A fitted model's guesses (not calculations)

With ML-HSE06 hybrid DFT, we obtain for Zr on Ga's site in GaAs (space group F-43m) (remark: further charges may be stable) an ε(1+/0) − E_v of 1.2 eV.

Calculations on Sb on Cd's site in Ra3SrCd8Sb8 (space group P-3m1) with ML-HSE06 hybrid DFT (remark: further charges may be stable) yield an ε(1+/0) − E_v of 0.4 eV.

With ML-HSE06 hybrid DFT, we obtain for an aluminum substitutional on beryllium in monoclinic BeZn₂Se₃ (space group Cc, #9) (remark: further charges may be stable) an ε(1+/0) − E_v of 3.1 eV.

Calculations on a sulfur substitutional on phosphorus in triclinic RuP₄ (space group P1̄, #2) with ML-r2SCAN with HSE06 band edges (remark: further charges may be stable) yield an ε(1+/0) − E_v of 1.8 eV.

With ML-HSE06 hybrid DFT, we obtain for a vacancy on the sulfur sublattice in triclinic KSbS₂ (space group P1, #1) (remark: further charges may be stable) an ε(1+/0) − E_v of 0.8 eV.

Calculations on a chlorine substitutional on oxygen in tetragonal BaAu₂O₄ (space group I4₁/a, #88) with ML-r2SCAN with HSE06 band edges (remark: further charges may be stable) yield an ε(1+/0) − E_v of 2.3 eV.

With ML-r2SCAN with HSE06 band edges, we obtain for a magnesium substitutional on indium in hexagonal In₃AsO₄ (space group P6₃, #173) (remark: further charges may be stable) an ε(1+/0) − E_v of 0.6 eV.

Calculations on the arsenic self-interstitial in cubic Ga₇AlAs₈ (space group F4̄3m, #216) with ML-HSE06 hybrid DFT (remark: further charges may be stable) yield an ε(1+/0) − E_v of 0.6 eV.

Calculations on the hydrogen interstitial in orthorhombic Ca₄TeS₃ (space group Pmn2₁, #31) with ML-DD-RSH-CAM (remark: further charges may be stable) yield an ε(1+/0) − E_v of 2.2 eV.

Calculations on In on Ga's site in InGaSe3 (space group Cmc21) with ML-r2SCAN+rVV10 with HSE06 band edges (remark: further charges may be stable) yield an ε(1+/0) − E_v of 0.0 eV.

Calculations on a fluorine substitutional on oxygen in orthorhombic Ba₃SrO₄ (space group Cmmm, #65) with ML-HSE06 hybrid DFT (remark: further charges may be stable) yield an ε(1+/0) − E_v of 3.4 eV.

With ML-DD-RSH-CAM, we obtain for a holmium substitutional on magnesium in trigonal SrMg₂S₃ (space group P3̄m1, #164) (remark: further charges may be stable; 4f levels left out) an ε(1+/0) − E_v of 3.8 eV.

Calculations on Y on Mg's site in Y4MgZnSe8 (space group P21) with ML-HSE06 hybrid DFT (remark: further charges may be stable) yield an ε(1+/0) − E_v of 2.2 eV.

With ML-r2SCAN with HSE06 band edges, we obtain for an aluminum substitutional on germanium in high-temperature BaGeO₃ (remark: further charges may be stable) an ε(1+/0) − E_v of 1.1 eV.

With ML-r2SCAN+rVV10 with HSE06 band edges, we obtain for As on Ge's site in GeS2 (space group I-42d) (remark: further charges may be stable) an ε(1+/0) − E_v of 1.8 eV.

Calculations on a vacancy on the hydrogen sublattice in triclinic Si₂₈H₁₆Cu₂MnN₁₂ (space group P1̄, #2) with ML-r2SCAN+rVV10 with HSE06 band edges (remark: further charges may be stable) yield an ε(1+/0) − E_v of 0.5 eV.

With ML-HSE06 hybrid DFT, we obtain for a sulfur substitutional on nitrogen in orthorhombic Ta₃N₅ (remark: further charges may be stable) an ε(1+/0) − E_v of 2.3 eV.

With ML-r2SCAN with HSE06 band edges, we obtain for a vacancy on the carbon sublattice in hexagonal ScGa₃C₃ (space group P6₃/mmc, #194) (remark: further charges may be stable) an ε(1+/0) − E_v of 0.6 eV.

Calculations on F on O's site in Sn(SeO3)2 (space group P21/c) with ML-HSE06 hybrid DFT (remark: further charges may be stable) yield an ε(1+/0) − E_v of 2.6 eV.

With ML-DD-RSH-CAM, we obtain for a vacancy on the oxygen sublattice in monoclinic Sr₁₆PtSn₇O₃₂ (space group P2/m, #10) (remark: further charges may be stable) an ε(1+/0) − E_v of 3.0 eV.

With ML-HSE06 hybrid DFT, we obtain for S on La's site in CsLiLa2S4 (space group I41md) (remark: further charges may be stable) an ε(1+/0) − E_v of 1.0 eV.

Calculations on Si on B's site in MgB7 (space group Imma) with ML-HSE06 hybrid DFT (remark: further charges may be stable) yield an ε(1+/0) − E_v of 2.1 eV.

Calculations on a fluorine substitutional on sulfur in monoclinic In₃AsS₃ (space group Cm, #8) with ML-r2SCAN+rVV10 with HSE06 band edges (remark: further charges may be stable) yield an ε(1+/0) − E_v of 1.2 eV.

With ML-DD-RSH-CAM, we obtain for a niobium substitutional on titanium in orthorhombic BaTi₄O₉ (space group Pmmn, #59) (remark: further charges may be stable) an ε(1+/0) − E_v of 4.5 eV.

Calculations on an antimony substitutional on tin in tetragonal Ag₂ZnSnS₄ (space group I4̄, #82) with ML-r2SCAN with HSE06 band edges (remark: further charges may be stable) yield an ε(1+/0) − E_v of 1.1 eV.

Calculations on a lanthanum substitutional on magnesium in cubic Hg₃MgS₄ (space group P4̄3m, #215) with ML-r2SCAN+rVV10 with HSE06 band edges (remark: further charges may be stable) yield an ε(1+/0) − E_v of 1.3 eV.

Calculations on F on Se's site in W2SeS3 (space group Pm) with ML-r2SCAN+rVV10 with HSE06 band edges (remark: further charges may be stable) yield an ε(1+/0) − E_v of 0.8 eV.

Calculations on the hydrogen interstitial in monoclinic V₂O₃(TeO₄)₂ (space group C2/c, #15) with ML-HSE06 hybrid DFT (remark: further charges may be stable) yield an ε(1+/0) − E_v of 2.2 eV.

With ML-HSE06 hybrid DFT, we obtain for a fluorine substitutional on sulfur in monoclinic P₂S₇ (space group P2₁/c, #14) (remark: further charges may be stable) an ε(1+/0) − E_v of 1.5 eV.

With ML-r2SCAN with HSE06 band edges, we obtain for Al on Sn's site in CsKSn2O3 (space group R-3m) (remark: further charges may be stable) an ε(1+/0) − E_v of 0.9 eV.

With ML-r2SCAN with HSE06 band edges, we obtain for the tellurium self-interstitial in rhombohedral WTe₉O₃₀ (space group R3̄, #148) (remark: further charges may be stable) an ε(1+/0) − E_v of 3.0 eV.

Calculations on a holmium substitutional on copper in tetragonal Cu₂AlBSe₄ (space group I4̄, #82) with ML-r2SCAN+rVV10 with HSE06 band edges (remark: further charges may be stable; 4f levels left out) yield an ε(1+/0) − E_v of 1.5 eV.